# A fitted model's guesses for possibly hypothetical materials (not simulated directly)

| compound | space group | case | theory | remark | result |
|---|---|---|---|---|---|
| cesium barium oxide Cs2BaO2 | R-3m | (10-11) face, from the bulk band edges | ML-hybrid DFT (HSE06) | - | VBM depth below vacuum 2.28 eV |
| film of Re(0001) on NaF(110) (rock salt type) | - | - | ML-r2SCAN+rVV10 with HSE06 band edges | - | Ec − EF at the interface 3.28 eV |
| K2TcBrCl5 | I4mm | (110) surface | ML-r2SCAN+rVV10 | - | specific surface energy 0.23 J m-2 |
| Mg0.1875Zn0.8125O/GaN, strained to ZnO (0001) | - | - | ML-HSE06 + spin-orbit coupling | this method failed a lab check | ΔEc (GaN relative to Mg0.1875Zn0.8125O) 0.03 eV |
| LiAsF6 | R-3 | Se on F's site | ML-r2SCAN with HSE06 band edges | further charges may be stable | ε(+1/0) − Ev 3.90 eV |
| ordered Sr0.5Ca1.5O3 | P4/nmm | O_Ca, Δμ at the growth limit of lowest defect ΔHf | ML-r2SCAN with HSE06 band edges | further charges may be stable | defect formation energy with EF halfway between the VBM and CBM 0.95 eV |
| Mg4Te2O7(OH)2·H2O | Imm2 | (101) surface | ML-r2SCAN+rVV10 | - | specific surface energy 0.68 J m-2 |
| C2H5NaO6P2Zn | P21/c | Cl on O's site | ML-r2SCAN+rVV10 with HSE06 band edges | further charges may be stable | ε(+1/0) − Ev 4.01 eV |
| platinum bismuth telluride Pt2Bi3Te | P2_1 | V_Te^0, Te-rich limit | ML-r2SCAN+rVV10 | - | E_f 1.94 eV |
| AcLa3Ge8Ir8 | Amm2 | - | ML-DFT (r2SCAN) | - | elastic shear modulus 72 GPa |
| HfO2–Y2O3–CaO–TiO2 glass (69.6 mol% HfO2, 8.7 mol% Y2O3, 10.9 mol% CaO, 10.9 mol% TiO2) | - | - | ML-r2SCAN+rVV10 | a learned potential made the glass | ρ 7.72 g/cm³ |
| PbSn2O5 | Pmmn | (010) surface, from the bulk band edges | ML-DFT (r2SCAN) | - | VBM depth below vacuum 5.65 eV |
| CaFe2O4-type SrY2O4(001) on top of tetragonal AlInP2(112) [zincblende (110)] | - | - | ML-r2SCAN+rVV10 | this method failed a lab check | work of separation W_sep 1.13 J m-2 |
| lanthanum copper thorium oxide La2CuThO6 | P4/mmm | (001) face | ML-r2SCAN+U | - | VBM depth below vacuum 5.61 eV |
| elemental bismuth (Bi) | R-3m | dilute Si solute | ML-r2SCAN+rVV10 | - | heat of solution ΔH_sol from the pure element 1.23 eV |
| Tl5InO4 | P-4m2 | - | ML-r2SCAN+rVV10 | - | effective hole mass 0.92 m₀ |
| C10H9BrN4S | P-1 | - | ML-r2SCAN+rVV10 | - | electron effective mass 6.0 m₀ |
| R-3m LiCoO2(10-14) on R3m InSe(0001), fit 2 | - | - | ML-r2SCAN+rVV10 | this method failed a lab check | work of separation W_sep 0.38 J m-2 |
| CsNiPO4·6H2O | F-43m | - | ML-hybrid DFT (HSE06) | - | electronic dielectric constant 2.31 |
| monoclinic CuAl(001) on top of orthorhombic LaYO3(100) | - | - | ML-r2SCAN+rVV10 | this method failed a lab check | work of separation W_sep 1.69 J m-2 |
| cubic Li2Te(111) on top of tetragonal SnO2(100) | - | - | ML-r2SCAN+rVV10 | this method failed a lab check | work of separation W_sep 0.65 J m-2 |
| bismuth fluoride (BiF3) | R-3c | 300 K | ML-DFT (r2SCAN) | - | monoisotopic lattice thermal conductivity 1.51 W m-1 K-1 |
| Pnnm PtO2(110) on Pm-3m CsPbBr3(110) | - | - | ML-r2SCAN+rVV10 with HSE06 band edges | - | ΔEv (PtO2 relative to CsPbBr3) -1.51 eV |
| hexagonal Cr2AlC(0001) on top of tetragonal ZnSnP2(110) | - | - | ML-r2SCAN+rVV10 | this method failed a lab check | work of separation W_sep 3.31 J m-2 |